Calculated results with some random noise added

Task: estimate the approximate HSE06 result for W migration by the interstitial mechanism in AlAs (F-43m) (zinc-blende, charge 0) (remark: At the highest saddle the closed shell isn't the lowest electronic state; If the spin changes on the way, to 2 unpaired electrons, the barrier in r2SCAN could be as low as 2.65 eV).
Answer: migration barrier for 3D diffusion 3.27 eV

Task: estimate the approximate r2SCAN result for migration of the N interstitial in Nb (niobium metal).
Answer: migration barrier for 3D diffusion 1.81 eV

Task: estimate the approximate HSE06 result for migration of the Cr interstitial in 4H-silicon carbide (q=+1, unpaired electrons: 1) (remark: If the spin changes on the way, to 3 unpaired electrons, the barrier in r2SCAN could be as low as 3.01 eV; If the spin changes on the way, to 3 unpaired electrons, the barrier in HSE06 could be as low as 3.01 eV; If the spin changes on the way, to 5 unpaired electrons, the barrier in r2SCAN in the smaller cell could be as low as 3.12 eV).
Answer: migration energy barrier E_m parallel to the (0 0 1) plane 3.5 eV

Task: estimate the approximate r2SCAN result for diffusion of the Cd_Mg-V_Mg complex in MgO (magnesia) (q=-2).
Answer: migration barrier for 3D diffusion 2.47 eV

Task: estimate the approximate r2SCAN result for In migration by the interstitial mechanism in HfO2 (P21/c) (monoclinic, charge +1).
Answer: migration energy barrier E_m parallel to the (1 0 0) plane 2.7 eV

Task: estimate the approximate r2SCAN result for migration of the H interstitial in wurtzite beryllia (q=+1).
Answer: migration energy barrier E_m parallel to the (0 0 1) plane 0.76 eV

Q: What does approximate r2SCAN give for migration of the Ru interstitial in tetragonal STO (q=+1, unpaired electrons: 1) (remark: The search reached its limit of time before it had tried every likely hop, so a lower path is likelier than usual; The lowest form's or the saddle's largest moves, in the smaller cell and then in HSE06, add up to over 0.8 Å, so HSE06's value is less sure)?
A: The migration barrier for 3D diffusion is 2.07 eV.

Q: What does approximate r2SCAN give for migration of the Ti interstitial in GaN (gallium(III) nitride) (q=+3, unpaired electrons: 1)?
A: The migration energy barrier E_m parallel to the (0 0 1) plane is 2.12 eV.

Task: estimate the approximate r2SCAN result for migration of the Al interstitial in zinc-blende ZnS (q=+3) (remark: In r2SCAN a form with the displaced host atom further from the guest, or the host further rearranged, lies up to 0.3 eV below the lowest compact form).
Answer: migration barrier for 3D diffusion 1.62 eV

Task: estimate the approximate r2SCAN result for migration of the Li interstitial in bulk 2H-tungsten diselenide (q=+1).
Answer: migration energy barrier E_m parallel to the (0 0 1) plane 0.55 eV

Task: estimate the approximate r2SCAN result for N migration by the interstitial mechanism in SiGe (F-43m) (ordered zinc-blende, charge -1).
Answer: migration barrier for 3D diffusion 1.71 eV

Task: estimate the approximate r2SCAN result for diffusion of the Si_Ti-V_Ti complex in hcp titanium.
Answer: migration energy barrier E_m parallel to the (0 0 1) plane 1.05 eV

Q: What does approximate HSE06 give for diffusion of the Ni_Ca-V_Ca complex in fluorite-type calcium fluoride (q=-2, unpaired electrons: 2)?
A: The migration barrier for 3D diffusion is 1.81 eV.

Q: What does approximate r2SCAN give for N migration by the interstitial mechanism in TiO2 (I41/amd) (anatase, charge +3)?
A: The migration barrier for 3D diffusion is 1.82 eV.

Q: What does approximate r2SCAN give for migration of the Ge interstitial in diamond-cubic carbon (q=+2)?
A: The migration barrier for 3D diffusion is 4.9 eV.

Q: What does approximate HSE06 give for migration of the La interstitial in zinc-blende boron arsenide (q=+3) (remark: r2SCAN's barrier changed by -0.31 eV from the smaller supercell to the larger, so it may not be converged in the cell's size; The final single points moved r2SCAN's barrier by +0.19 eV, so it depends on the k-points, or on which electronic state a run finds)?
A: The migration barrier for 3D diffusion is 2.26 eV.